Task: estimate the ML-DFT (r2SCAN) result for a HfSiS(001) slab (space group P4/nmm).
Answer: work function φ 4.66 eV

Task: estimate the ML-r²SCAN+rVV10 result for amorphous Al56Zr32Ta12 oxide (remark: a learned potential made the glass).
Answer: volumetric mass density 4.83 g cm⁻³

Q: What does ML-DFT (r2SCAN) give for a LaScGe2(111) slab (space group Fm-3m)?
A: The surface energy γ is 0.70 J m-2.

Q: What does ML-r²SCANh give for Mg4Ag2Sn13Te15Se4 (space group Imm2)?
A: The static k value is 58.6.

Q: What does ML-DFT (r2SCAN) give for a Sc(IO3)3(10-10) slab (space group P63)?
A: The VBM depth below vacuum is 7.74 eV.

Q: What does an ML model of the study of adsorption in HSE06+D4 (starting from r²SCAN's structures) give for the (10-10) surface of IrGa (space group P63/mmc)?
A: The ΔE_S* (HSE06+D4) is -1.03 eV.

Task: estimate the ML-r²SCAN+rVV10 result for CsCo2Se3 (space group Cmcm).
Answer: modulus of rigidity (G) 10.9 GPa

Task: estimate the ML-r²SCAN with HSE06's shift result for a-In2O3-SnO2-WO3 (molar ratio 33.3:44:22.7) (remark: a learned potential made the glass; this method failed a lab check).
Answer: predicted Tauc gap energy ET 3.14 eV

Task: estimate the ML-DFT (r2SCAN) result for SiRh3Ga2 (space group P-3m1).
Answer: bulk modulus B0 213 GPa

Q: What does ML-DFT (r2SCAN) give for Mo3Sb2 (space group P63/mmc)?
A: The formation enthalpy is 0.15 eV atom⁻¹.

Q: What does ML-DFT (r2SCAN) give for WTi7 (space group Fm-3m)?
A: The modulus of rigidity (G) is 29.2 GPa.

Q: What does ML-r²SCAN+rVV10 give for a NaScGe2O6 pyroxene(201) slab?
A: The VBM depth below vacuum is 6.78 eV.

Q: What does an ML model of the study of a defect (r²SCAN, against HSE06's band edges, with one trapped carrier's self-interaction removed) give for the K_Pb defect in HfTi3Cd2Pb4O14 (space group Amm2) (remark: further charges may be stable)?
A: The ΔEf of the defect at midgap under optimal growth conditions for its formation is -0.15 eV.

Q: What does ML-PBEsol + spin-orbit coupling give for LaGa5 (space group Cmcm)?
A: The room-temperature resistivity is 38.1 μΩ·cm.

Q: What does ML-HSE06 + spin-orbit coupling give for the HgxMg1−xTe (x = 0.0625)/HgxMg1−xTe (x = 0.5625) interface, coherently strained to (001)-oriented CdTe (remark: this method failed a lab check)?
A: The VBO (Hg0.0625Mg0.9375Te relative to Hg0.5625Mg0.4375Te) is -0.58 eV.

Task: estimate the ML-hybrid DFT (HSE06) result for ZnPbSiO5 (space group P21/m).
Answer: formation enthalpy -1.71 eV atom⁻¹

Task: estimate the ML-DFT (r2SCAN) result for paired Ag-on-Nb and Nb-on-Ag antisites in Ag3NbSe4 (space group P-43m) (charge: 0).
Answer: swap energy ΔE_swap for two nearby atoms 3.42 eV

Task: estimate the ML-r²SCAN+rVV10 result for KLiTiSe3 (space group P4/ncc).
Answer: hole effective mass 0.84 m_e

Q: What does an ML model of a dielectric-dependent hybrid + spin-orbit coupling give for the PbSnxTi1−xO3 (x = 0.5)/KNbxSb1−xO3 (x = 0.5) interface, coherently strained to (001)-oriented SrZrO3 (remark: this method failed a lab check)?
A: The VBO (PbSn0.5Ti0.5O3 relative to KNb0.5Sb0.5O3) is 0.82 eV.

Task: estimate the ML-r²SCAN with HSE06's shift result for a-Mg0.57Hf0.43O1.06N0.25 (remark: a learned potential made the glass; this method failed a lab check).
Answer: predicted Tauc gap energy ET 4.14 eV

Task: estimate the ML-DFT (r2SCAN) result for C26H34Br2N2 (space group P-1).
Answer: static k value 3.86

Task: estimate the ML-r²SCAN+U and PBEsol+U result for Ba2Sr3Mn4CoO14 (space group C2/m).
Answer: ε_inf 8.0

Q: What does ML-HSE06 + spin-orbit coupling give for InP/In0.75Al0.25As0.125P0.875 on In0.625Ga0.375As0.5625Sb0.4375(001) (remark: this method failed a lab check)?
A: The VBO (InP relative to In0.75Al0.25As0.125P0.875) is -0.02 eV.

Q: What does ML-hybrid DFT (HSE06) give for a MnGa14SiAs16(51-2) slab (space group Cm) (from the bulk band edges)?
A: The VBM depth below vacuum is 5.24 eV.

Q: What does ML-r²SCAN+rVV10 with HSE06 band edges give for a film of Mg(0001) on ZrSiO4(100)?
A: The Ec − EF at the interface is 1.24 eV.

Task: estimate the ML-r²SCAN+rVV10 result for a-Al2O3-SiO2-ZrO2 (molar ratio 36.1:36.7:27.2) (remark: a learned potential made the glass).
Answer: E 117 GPa

Q: What does ML-DFT (r2SCAN) give for a-Cu51P41Co8 (remark: a learned potential made the glass)?
A: The formation energy relative to the pure elements is 0.05 eV atom⁻¹.

Task: estimate the ML-DFT (r2SCAN) result for a Sr5MgGa4(102) slab (space group P4/mmm).
Answer: surface energy γ 0.61 J m-2

Q: What does ML-r²SCAN+rVV10 give for Cs2YBiTe4 (space group P-42m)?
A: The hole effective mass is 0.76 m_e.

Q: What does ML-r²SCAN+rVV10 give for TaNb2As2PO12 (space group P21) (remark: without LO-TO splitting)?
A: The ω_max(Γ) is 1098 cm⁻¹.

Q: What does ML-DFT (r2SCAN) give for AgTiAuO4 (space group Imma)?
A: The formation enthalpy is -1.41 eV atom⁻¹.

Q: What does ML-r²SCAN with HSE06's shift give for a-Te46Ge33As12Sb9 (remark: a learned potential made the glass; this method failed a lab check)?
A: The predicted Tauc gap energy ET is 0.46 eV.